Machine-learning estimates, not calculations

RbPrSe<sub>2</sub>(0001)/Tm<sub>2</sub>O<sub>2</sub>S(0001) junction by ML-r²SCAN+rVV10 → work of separation 0.32 J m⁻²
Pm-3m ScPt3(110) on Pm-3m BaMoO3(100) by ML-r²SCAN+rVV10 → work of separation 2.33 J m⁻²
Pnma SnSe(100) on Fm-3m ThO2(111) by ML-r²SCAN+rVV10 → work of separation 0.45 J m⁻²
Hf<sub>5</sub>Al<sub>3</sub>N(0001)/InP(111)B junction by ML-r²SCAN+rVV10 (remark: this method failed a lab check: work of separation) → work of separation 2.8 J m⁻²
TiIr<sub>3</sub>(111)/ScPt<sub>3</sub>(111) junction by ML-r²SCAN+rVV10 → work of separation 5.27 J m⁻²
Mo<sub>3</sub>Ga(100)/MgGeN<sub>2</sub>(100) junction by ML-r²SCAN+rVV10 (remark: this method failed a lab check: work of separation) → work of separation 2.79 J m⁻²
Be(0001) on top of VSi-terminated A15-type V<sub>3</sub>Si(001) by ML-r²SCAN+rVV10 (remark: this method has passed no lab check, and failed one on pairs that react) → work of separation 3.46 J m⁻²
P63/mmc Ru(10-10) on Pm-3m TlBr(110) by ML-r²SCAN+rVV10 (remark: this method failed a lab check: work of separation) → work of separation 1.27 J m⁻²
Ir<sub>2</sub>Si(001)/K(100) junction by ML-r²SCAN+rVV10 → work of separation 1.46 J m⁻²
TmTl(110)/Tm(0001) junction by ML-r²SCAN+rVV10 → work of separation 2.25 J m⁻²
Li(110)/Ti<sub>3</sub>Ge(101) junction by ML-r²SCAN+rVV10 → work of separation 1.83 J m⁻²
Zr<sub>5</sub>Te<sub>4</sub>(100)/WSi<sub>2</sub>(110) junction by ML-r²SCAN+rVV10 → work of separation 1.23 J m⁻²
R-3m RbHoO2(0001) on P-6m2 InSe(0001) by ML-r²SCAN+rVV10 → work of separation 0.28 J m⁻²
LaMg(100)/TaSb<sub>2</sub>(001) junction by ML-r²SCAN+rVV10 → work of separation 2.48 J m⁻²
SrSn(001)/RuO<sub>2</sub>(100) junction by ML-r²SCAN+rVV10 → work of separation 2.15 J m⁻²
MgAu(111)/YB<sub>6</sub>(110) junction by ML-r²SCAN+rVV10 → work of separation 2.31 J m⁻²
LuNiSb(110)/WSe<sub>2</sub>(0001) junction by ML-r²SCAN+rVV10 → work of separation 0.6 J m⁻²
Mo(100)/SiC(100) [F-43m] junction by ML-r²SCAN+rVV10 (remark: this method failed a lab check: work of separation) → work of separation 5.38 J m⁻²
HoMg(100)/YScO<sub>3</sub>(100) junction by ML-r²SCAN+rVV10 (remark: this method failed a lab check: work of separation) → work of separation 1.88 J m⁻²
LiTa<sub>3</sub>O<sub>8</sub>(110)/ZnP<sub>2</sub>(001) junction by ML-r²SCAN+rVV10 → work of separation 0.59 J m⁻²
I41/a CaWO4(101) on I-42d AgAlS2(110) by ML-r²SCAN+rVV10 → work of separation 0.68 J m⁻²
Cmcm VB(111) on I4/mcm Ir3Si(001) by ML-r²SCAN+rVV10 → work of separation 5.7 J m⁻²
Zn<sub>3</sub>P<sub>2</sub>(001)/Cu<sub>3</sub>NbSe<sub>4</sub>(100) junction by ML-r²SCAN+rVV10 → work of separation 0.85 J m⁻²
LuNbO<sub>4</sub>(010)/Cs<sub>2</sub>PtC<sub>2</sub>(11-20) junction by ML-r²SCAN+rVV10 → work of separation 0.72 J m⁻²
MoP(10-10)/Pd<sub>2</sub>Si(0001) junction by ML-r²SCAN+rVV10 → work of separation 2.57 J m⁻²
Rh(111)/NbGa<sub>3</sub>(001) junction by ML-r²SCAN+rVV10 → work of separation 4.45 J m⁻²
hexagonal Co(10-10)/Ba<sub>2</sub>PdF<sub>6</sub>(100) junction by ML-r²SCAN+rVV10 (remark: this method failed a lab check: work of separation) → work of separation 0.91 J m⁻²
ZrAl<sub>3</sub>(001)/CrB(111) junction by ML-r²SCAN+rVV10 → work of separation 3.6 J m⁻²
Ce(001) on top of Al<sub>2</sub>O<sub>3</sub>(100) (β-gallia type) by ML-r²SCAN+rVV10 (remark: this method failed a lab check: a work of adhesion's change between two substrates) → work of separation 0.93 J m⁻²
Nb<sub>3</sub>Al<sub>2</sub>C(100)/Bi<sub>12</sub>GeO<sub>20</sub>(100) junction by ML-r²SCAN+rVV10 (remark: this method failed a lab check: work of separation) → work of separation 2.36 J m⁻²
Ca(111) on top of rock salt-type ZrC(001) by ML-r²SCAN+rVV10 (remark: this method has passed no lab check, and failed one on pairs that react) → work of separation 1.69 J m⁻²
F-43m GaAs(110) on Pnma NaMgF3(010) by ML-r²SCAN+rVV10 → work of separation 0.32 J m⁻²